Zn(0001) bonded to Pb-terminated PbTiO3(100); ML-r²SCAN+rVV10 with HSE06 band edges; Schottky barrier Φn 1.26 eV
Re(0001) bonded to NaF(110); ML-r²SCAN+rVV10 with HSE06 band edges; Schottky barrier Φn 3.28 eV
Al(001) bonded to NaCl(110); ML-r²SCAN+rVV10 with HSE06 band edges; Schottky barrier Φn 2.66 eV
Al(111) bonded to Na2O(110); ML-r²SCAN+rVV10 with HSE06 band edges; Schottky barrier Φn 0.04 eV
Ni(111) bonded to CaCO3(10−14); ML-r²SCAN+rVV10 with HSE06 band edges; Schottky barrier Φn 3.71 eV
Co(0001) on Mg-ended KMgF3(001) (cubic perovskite structure); ML-r²SCAN+rVV10 with HSE06 band edges; Schottky barrier Φn 4.77 eV
La(001) bonded to YTaO4(−111); ML-r²SCAN+rVV10 with HSE06 band edges; Schottky barrier Φn 0.98 eV
CoAl(110) bonded to ThO2(111); ML-r²SCAN+rVV10 with HSE06 band edges; Schottky barrier Φn 2.44 eV
Ir(001) bonded to layered boron nitride-type BN(0001); ML-r²SCAN+rVV10 with HSE06 band edges; Schottky barrier Φn 4.08 eV
W(110) bonded to SrMoO4(112); ML-r²SCAN+rVV10 with HSE06 band edges; Schottky barrier Φn 0.84 eV
Fe(110) bonded to baddeleyite-type HfO2(001); ML-r²SCAN+rVV10 with HSE06 band edges; Schottky barrier Φn 1.64 eV
Ag(001) bonded to Ca-terminated CaTiO3(010); ML-r²SCAN+rVV10 with HSE06 band edges; Schottky barrier Φn 1.35 eV
TiN(001) on BaO-ended BaZrO3(001) (cubic perovskite structure); ML-r²SCAN+rVV10 with HSE06 band edges; Schottky barrier Φn 0.61 eV
Au(111) bonded to BaF2(111); ML-r²SCAN+rVV10 with HSE06 band edges; Schottky barrier Φn 4.52 eV
Cu(111) bonded to LaPO4(010); ML-r²SCAN+rVV10 with HSE06 band edges; Schottky barrier Φn 3.62 eV
Pt(001) on YF3(001) (β-YF3 structure); ML-r²SCAN+rVV10 with HSE06 band edges; Schottky barrier Φn 5.38 eV
Sb(0001) bonded to polar orthorhombic hafnia-type ZrO2(210); ML-r²SCAN+rVV10 with HSE06 band edges; Schottky barrier Φn 2.46 eV
Ir(001) bonded to SrSnO3(001); ML-r²SCAN+rVV10 with HSE06 band edges; Schottky barrier Φn 0.68 eV
CuAu(101) on SiO2(110) (rutile structure); ML-r²SCAN+rVV10 with HSE06 band edges; Schottky barrier Φn 3.51 eV
Al3Sc(111) on Ta2O5(111) (B-type pentoxide structure); ML-r²SCAN+rVV10 with HSE06 band edges; Schottky barrier Φn 0.61 eV
Sb(0001) bonded to LaInO3(010); ML-r²SCAN+rVV10 with HSE06 band edges; Schottky barrier Φn 1.47 eV
Ni(001) bonded to Ta3N5(110); ML-r²SCAN+rVV10 with HSE06 band edges; Schottky barrier Φn 0.52 eV
CuAu(101) bonded to BeO(10−10); ML-r²SCAN+rVV10 with HSE06 band edges; Schottky barrier Φn 5.65 eV
NiAl(110) on Li2CO3(001) (zabuyelite structure); ML-r²SCAN+rVV10 with HSE06 band edges; Schottky barrier Φn 3.92 eV
Pt(111) bonded to KMgF3(110); ML-r²SCAN+rVV10 with HSE06 band edges; Schottky barrier Φn 4.47 eV
K(110) bonded to NaF(110); ML-r²SCAN+rVV10 with HSE06 band edges; Schottky barrier Φn 1.56 eV
TiN(001) bonded to polar orthorhombic hafnia-type HfO2(210); ML-r²SCAN+rVV10 with HSE06 band edges; Schottky barrier Φn 1.79 eV
Co(0001) bonded to ZnF2(110); ML-r²SCAN+rVV10 with HSE06 band edges; Schottky barrier Φn 1.70 eV
Hf(0001) on YOF(0001) (rhombohedral oxyfluoride structure); ML-r²SCAN+rVV10 with HSE06 band edges; Schottky barrier Φn 1.96 eV
Ni(001) on Sr2TiO4(001) (K2NiF4 structure); ML-r²SCAN+rVV10 with HSE06 band edges; Schottky barrier Φn 0.56 eV
Ir(111) bonded to ZnF2(110); ML-r²SCAN+rVV10 with HSE06 band edges; Schottky barrier Φn 2.04 eV
Pd(001) bonded to K-terminated KMgF3(001); ML-r²SCAN+rVV10 with HSE06 band edges; Schottky barrier Φn 5.69 eV